Surrogate-model predictions for possibly hypothetical materials.

ML-r2SCAN gives a-Si:H (67 at.% H, 1.873 g/cc) (remark: a learned potential made the glass) a static dielectric constant of 6.95.

ML-r2SCAN predicts that BeTiZrO5 (space group Pnma) has a static permittivity of 19.1.

ML-HSE06 predicts that V(Sr) in SrMg₂Bi₂ (space group #164) (remark: further charges may be stable) has a transition level above valence band (0/-1) of 0.01 eV.

ML-r2SCAN with HSE06 band edges gives the LaH₂/diamond (110) interface (remark: this method failed a lab check) an electron barrier of 4.10 eV.

ML-r2SCAN predicts that Li₄Lu₄PC₇O₂₄ (space group #2) has a shear modulus of 34.2 GPa.

ML-r2SCAN gives LaSF (space group #194) a hole mass of 1.28 m_e.

ML-HSE06+SOC predicts that the InₓGa₁₋ₓAs (x = 0.875)/InₓAl₁₋ₓAs (x = 0.0625) heterojunction (substrate: InP(001)) (remark: this method failed a lab check) has an electron barrier from the first layer into the second of 0.83 eV.

an ML model of a dielectric-dependent hybrid+SOC gives Ba0.5Sr0.5Zr0.25Ti0.75O3/KNb0.5Sb0.5O3 on KTa0.5Nb0.5O3(001) (remark: this method failed a lab check) an electron barrier from the first layer into the second of 0.51 eV.

ML-r2SCAN+rVV10 gives Na₃AlAs₂ (space group #72) (temperature: 300) a mean lattice thermal conductivity with one isotope of each element at 300 K by the Boltzmann equation in r2SCAN of 1.26 W/(m K).

ML-r2SCAN+rVV10 gives Ag2CuTaSe4 (space group P-42m) a static permittivity of 5.92.

ML-PBEsol predicts that Ta₂GaSi₂Ni₅B₂ (space group #69) has an energy of formation of -0.52 eV/atom.

ML-r2SCAN+rVV10 with HSE06 band edges gives the Nb (100)–1L-WSi₂N₄ interface (remark: this method failed a lab check) an electron barrier of 0.24 eV.